{"formula": "Sr2MnTaO6", "sg": "#12", "xc": "ML-r2SCAN+U+rVV10", "bulk modulus K [GPa]": 163}
{"formula": "amorphous Si16As29Te47S8", "xc": "an ML model of a learned potential", "mass density (ρ) [g/cm3]": 4.49}
{"formula": "Cu2GeTe3(010)/YScO3(100) interface", "xc": "ML-r2SCAN+rVV10 with HSE06 band edges", "remark": "this method failed a lab check", "n-type Schottky barrier [eV]": 3.25}
{"formula": "ZnIn2SnP4", "sg": "I-42m", "case": "Fe on In's site", "xc": "ML-r2SCAN with HSE06 band edges", "remark": "further charges may be stable", "acceptor ionization energy (−/0) [eV]": 0.78}
{"formula": "β-AlGaO3/β-Ga2O3 heterojunction on a (001) β-Al0.75In0.5Ga0.75O3 substrate", "xc": "an ML model of a dielectric-dependent hybrid + spin-orbit coupling", "remark": "this method failed a lab check", "CBM of β-Ga2O3 relative to β-AlGaO3 [eV]": -0.87}
{"formula": "Y5Al6PdRh", "sg": "F-43m", "xc": "ML-r²SCAN", "formation enthalpy [eV atom⁻¹]": -0.71}
{"formula": "NaLi2PS4", "sg": "I-42m", "xc": "ML-r²SCAN", "CBM effective mass [m_0]": 0.65}
{"formula": "KAlSb4", "sg": "Pnma", "case": "(112) surface, from the bulk band edges", "xc": "ML-HSE06", "ionization potential [eV]": 4.44}
{"formula": "rhenium", "sg": "#194", "case": "dilute Ru dopant", "xc": "ML-r²SCAN", "E_sol relative to the pure solute element [eV]": -0.37}
{"formula": "BaSn5Te6", "sg": "#12", "case": "V_{Sn}", "xc": "ML-r2SCAN with HSE06 band edges", "remark": "further charges may be stable", "acceptor ionization energy (−/0) [eV]": 0.00}
{"formula": "(101)-oriented barium orthotitanate surface", "sg": "#139", "case": "from the bulk band edges", "xc": "ML-r²SCAN", "ionization potential [eV]": 3.90}
{"formula": "Mn5Ga3B", "sg": "#193", "xc": "ML-r²SCAN", "formation enthalpy [eV atom⁻¹]": -0.18}
{"formula": "In0.125Al0.875As0.125Sb0.875/GaAs0.3125Sb0.6875 on GaSb(001)", "xc": "ML-HSE06 + spin-orbit coupling", "remark": "this method failed a lab check", "VBM of In0.125Al0.875As0.125Sb0.875 relative to GaAs0.3125Sb0.6875 [eV]": -0.38}
{"formula": "Co2PtSe2S2", "sg": "#44", "xc": "ML-HSE06", "predicted energy gap [eV]": 0.00}
{"formula": "Ir15Ni", "sg": "#221", "xc": "ML-PBEsol", "bulk resistivity at room temperature [micro-ohm cm]": 10.6}
{"formula": "hexagonal perovskite Ba5Ta4O15", "case": "C_{O}, in the growth that favours it most", "xc": "ML-r2SCAN with HSE06 band edges", "remark": "further charges may be stable", "formation energy for E_F in the middle of the band gap [eV]": 2.97}